Machine-learning estimates for materials that may not exist:

When phosphorus at the chromium position in RbGaCr2O8 (No. 12) is calculated with ML-r2SCAN with HSE06 band edges (remark: further charges may be stable), the (-/0) CTL above the VBM is 1.64 eV.
When Sr0.5Ca0.5Zr0.5Ti0.5O3/Sr0.5Pb0.5Sn0.75Ge0.25O3 on Sr0.5Pb0.5TiO3(001) is calculated with an ML model of a dielectric-dependent hybrid+SOC (remark: this method failed a lab check), the valence band lineup (first layer measured from the second layer) is -0.82 eV.
We ran ML-r²SCAN on V2PdPb2WO11 (No. 38) and found that its K0 is 67 GPa.
When monolayer α-In2Se3 (tetrahedral In down) on Ni(111) is calculated with ML-r2SCAN+rVV10, the unrelaxed work of separation W_sep is 1.28 J/m².
We ran ML-r2SCAN+rVV10 with HSE06 band edges on the Ir(111)/LiCl(110) (rock salt structure) interface and found that its Ec − EF at the interface is 4.38 eV.
When a dilute Ni solute in Al (I41/amd) is calculated with ML-r²SCAN, the ΔH_sol (elemental solute reference) is -0.89 eV.
We ran ML-r²SCAN on Sr3Sn2Ga2 (C2/m) and found that its K0 is 37.8 GPa.
We ran ML-r²SCAN on Cr24RuBi7O32 (No. 5) and found that its heat of formation is -1.86 eV per atom.
When the BaZrO3(110)/PbBrF(001) heterojunction is calculated with ML-r2SCAN+rVV10 with HSE06 band edges, the valence band lineup (film measured from the substrate) is -0.08 eV.
We ran an ML model of a learned potential on amorphous As6Ge12Sb33Se49 and found that its volumetric mass density is 5.00 g cm⁻³.
When LiMnAs (P4/nmm) (at 300 K) is calculated with ML-r²SCAN, the lattice contribution to thermal conductivity in the isotopically pure limit is 8.2 W/m·K.
We ran ML-r2SCAN+U on the interchange of one Cr atom and one Zr atom in CrZrF6 (No. 139) (charge: 0) and found that its E_f (close antisite pair) is 2.37 eV.
When La15Ta4Zn45Ir6 (No. 71) is calculated with ML-r²SCAN, the plasma energy ħω_p is 2.06 eV.
We ran ML-r²SCAN on the neutral selenium vacancy in Li2Se2 (No. 2) (Se-rich) and found that its ΔEf is 0.42 eV.
We ran ML-r²SCAN on Ga15CrEu16O48 (No. 8) and found that its heat of formation is -2.69 eV per atom.
We ran ML-r²SCAN on FeIrO3F (No. 2) and found that its estimated VBM–CBM gap is 0.00 eV.